Surrogate-model predictions

surrogate HSE06 gives substitutional Cu on the Ti sublattice paired with substitutional Zn on the Ti sublattice in anatase TiO2 (I41/amd) a stabilization energy of the pair in Cu_Ti(0) + Zn_Ti(+1) → Cu_Ti–Zn_Ti(+1) of 0.79 eV. ML-HSE06 gives a complex of substitutional Si on the O site and one Fe atom in place of a host Ga atom at nearest-neighbour separation in β-Ga2O3 (C2/m) a binding energy (positive if they attract) (between neutral defects) of 0.34 eV. ML-predicted HSE06 gives La on Ge's site next to interstitial N in rutile GeO2 a binding energy of the +2 complex of 1.45 eV. ML-HSE06 gives a complex of a Si_Ga substitution and a Zn atom occupying a Ga site in In0.5Ga0.5As, with In and Ga in alternate (001) planes (the real alloy is mostly random) an energy gain upon Si_Ga(+1) + Zn_Ga(-1) → Si_Ga–Zn_Ga(0) of 0.29 eV. ML-estimated HSE06 predicts that C substituting for O adjacent to Y at a site normally held by Hf in zircon-type HfSiO4 has a binding energy for C_O(-1) + Y_Hf(-1) → C_O–Y_Hf(-2) of -0.52 eV. ML-predicted HSE06 predicts that interstitial Cr adjacent to the Mn-on-Hf substitution in monoclinic HfO2 (remark: shallow levels aren't counted) has a transition level above valence band (-1/-2) of 4.43 eV. ML-predicted HSE06 predicts that the Hf_B-I_As pair in zinc-blende BAs has a complex binding energy for total charge +3 of -0.9 eV. ML-HSE06 gives I_C + V_C complex [-1] in SiC (3C) an activation energy for migration of 4.91 eV. surrogate HSE06 gives Cl on P's site next to Ta on Ga's site in zinc-blende GaP (F-43m) (remark: shallow levels aren't counted) a 0/-1 charge-state transition energy above the VBM of 2.14 eV. ML-estimated HSE06 predicts that the Al_In-Se_O complex in bixbyite In2O3 has a binding energy (positive if they attract) (Al_In(0) + Se_O(+6) → Al_In–Se_O(+6)) of 1.16 eV. estimated HSE06 gives a complex of N on the O sublattice and Al on the Si sublattice at nearest-neighbour separation in α-quartz SiO2 a binding energy (positive if they attract) (Al_Si(+1) + N_O(+1) + h⁺ → Al_Si–N_O(+3)) of 3.19 eV. estimated r2SCAN gives Ag_Ni bound to a nearest-neighbour Ni vacancy in NiSi (Pnma) (orthorhombic) a kinetic barrier to long-range diffusion of 2.57 eV. ML-estimated HSE06 gives the +3 state of I(O) diffusing via V(O) in ZrSiO4 (zircon-type) a migration barrier of 3.19 eV. ML-estimated HSE06 gives one Fe atom in place of a host Al atom paired with substitutional Hf on the Al site at nearest-neighbour distance in α-Al2O3 (R-3c) a binding energy of the -1 complex of 1.17 eV. surrogate HSE06 gives the nearest-neighbour configuration of Na at a site normally held by Ga and the B_Ga substitutional defect in zinc-blende GaAs a binding energy for all-neutral constituents of 0.36 eV. ML-HSE06 gives the Hf_W-V_W complex in bulk 2H-WSe2 a binding energy for Hf_W(-2) + v_W(-1) → Hf_W–v_W(-3) of 0.16 eV. surrogate r2SCAN predicts that Fe(Zn) diffusing via V(Zn) in charge state -3 in ZnTe (zinc-blende) has a kinetic barrier to long-range diffusion of 1.18 eV. estimated HSE06 gives a vacant silicon site beside platinum in place of one silicon atom in SiGe, ordered as zinc blende (the real alloy is random) (remark: shallow levels aren't counted) a +1/0 charge-state transition energy above the VBM of 0.13 eV. ML-predicted HSE06 predicts that the Al_Y substitutional defect as a nearest neighbour of the Cl_i defect in C-type Y2O3 has a reaction energy gain for Al_Y(0) + Cl_i(+1) → Al_Y–Cl_i(+1) of 0.94 eV. surrogate HSE06 predicts that Si on O's site next to interstitial C in tetragonal SrTiO3 has an association energy for Si_O(+4) + C_i(+4) → Si_O–C_i(+8) of -0.16 eV. ML-estimated r2SCAN predicts that F_O–V_O pair in the +1 charge state in BeO (P63mc) (wurtzite) has an activation energy for migration of 4.65 eV. ML-predicted HSE06 predicts that a vacant N site and W substituting for Ga on neighbouring sites in wurtzite GaN (P63mc) (remark: shallow levels aren't counted) has a ε(+2/+1) − E_V of 1.89 eV. ML-estimated HSE06 gives a vacant silicon site next to interstitial nickel in diamond cubic Si (Fd-3m) (remark: shallow levels aren't counted) a thermodynamic +1/0 level above the valence band of 0.11 eV. ML-HSE06 predicts that the 1NN complex of K occupying one Ge site with the N_Ge substitutional defect in germanium has a reaction energy gain for K_Ge(-1) + N_Ge(-1) → K_Ge–N_Ge(-2) of 2.26 eV.